At the ML-r²SCAN+rVV10 level, Pd(111) on a Cu₂O(111) substrate shows a shortest interatomic distance across the interface of 2.16 angstrom.